Values estimated by a neural network for known or invented materials

Q: What does ML-DFT-HSE06 give for TiTa3Pt4 (Pmm2)?
A: The estimated bandgap is 0.0 eV.

Task: estimate the ML model of a dielectric-dependent hybrid + spin-orbit coupling result for Sr0.5Ca0.5Hf0.75Sn0.25O3/Y0.5Bi0.5ScO3 on KNbO3(001) (remark: this method failed a lab check).
Answer: ΔE_v (first layer relative to the second layer) -1.6 eV

Task: estimate the ML-r²SCAN+rVV10 result for Fe(110) on TiB(101) (FeB structure) (remark: this method failed a lab check).
Answer: work of separation W_sep 4.3 J m-2

Q: What does ML-r²SCAN+rVV10 give for an Al₃Sc(111)/fluorite-structured NiSi₂(111) stack (remark: this method failed a lab check)?
A: The work of separation W_sep is 2.2 J m-2.

Task: estimate the ML-DFT-HSE06 result for N on O's site in K2ZrSi3O9 (P63/m) (remark: further charges may be stable).
Answer: charge-state transition level (0/-) referenced to the VBM 2.7 eV

Task: estimate the ML-r²SCAN with HSE06 band edges result for a C atom occupying an O lattice site (C_O) in Sc₂O₄ (C2/m) (remark: further charges may be stable).
Answer: charge-state transition level (0/-) referenced to the VBM 3.6 eV

Task: estimate the ML-DFT-HSE06 result for HSO3F (P212121).
Answer: clamped-ion dielectric permittivity ε(∞) 2.1

Task: estimate the ML-r²SCAN+rVV10 result for two-layer TiNBr (remark: this method failed a lab check).
Answer: ideal work of separation 0.25 J m-2

Q: What does ML-DFT-r2SCAN give for Pd₃Hg₂Cu₃Eu₂Ca₁₂ (C2)?
A: The B_0 is 31 GPa.

Q: What does ML-DFT-r2SCAN give for amorphous P92Co8 oxynitride with 5% N (remark: a learned potential made the glass)?
A: The DC dielectric constant is 5.5.

Task: estimate the ML-DFT-r2SCAN result for MgAg on ZnS(001).
Answer: specific interface energy γ_i -0.3 J m-2

Q: What does ML-DFT-r2SCAN give for Sc10MnAl3Pt2Au4 (P1)?
A: The shear modulus G is 38 GPa.

Q: What does ML-DFT-r2SCAN give for Zn₂Ni₃Ca (P6/mmm)?
A: The E_form is -0.3 eV atom⁻¹.

Q: What does ML-DFT-r2SCAN give for Ni in Ir at 550 K?
A: The free energy of grain boundary segregation is -0.2 eV.

Q: What does ML-HSE06 with spin-orbit coupling give for NaTl3Se4 (P2/c)?
A: The estimated bandgap is 0.2 eV.

Q: What does ML-DFT-r2SCAN give for Eu on GaSb(100)?
A: The specific interface energy γ_i is -3.3 J m-2.

Q: What does ML-DFT-HSE06 give for MgBa₄F₁₀ (I4/m)?
A: The clamped-ion dielectric permittivity ε(∞) is 2.2.

Q: What does ML-r²SCAN+rVV10 give for melt-quenched amorphous aluminum niobium silicon oxide (Al₀.₄₅Nb₀.₄Si₀.₁₅O₁.₉₇₅) (remark: a learned potential made the glass)?
A: The density is 3.7 g cm⁻³.

Q: What does ML-DD-RSH-CAM give for K on Ba's site in BaLa2Sc2O7 (P42/mnm) (remark: further charges may be stable)?
A: The charge-state transition level (0/-) referenced to the VBM is 1.4 eV.

Q: What does ML-r²SCAN+rVV10 give for Ba4TeS3 (Cmmm) (at 300 K)?
A: The phonon thermal conductivity of the isotopically pure crystal is 3 W/m·K.

Q: What does ML-r²SCAN with hybrid band edges give for amorphous Lu2O3 on Ga2AsP (remark: a learned potential made the glass; this method failed a lab check)?
A: The conduction band offset (CBO, the insulator minus the semiconductor) is 1.4 eV.

Task: estimate the ML-r²SCAN+rVV10 result for the Ge₉Te₂(100) surface (P4̄m2).
Answer: E_vac − E_F 4.6 eV

Task: estimate the ML-DFT-r2SCAN result for amorphous Al61Sb39 oxide (remark: a learned potential made the glass).
Answer: energy of formation per atom -2.5 eV atom⁻¹

Q: What does ML-DFT-r2SCAN give for Ba3CaSi2 (Ibam)?
A: The B_0 is 25 GPa.